Values estimated by a neural network for possibly hypothetical materials

With ML-r²SCAN, we obtain for Ag₃BaPd₃Si₄ in #216 a shear modulus of 32 GPa.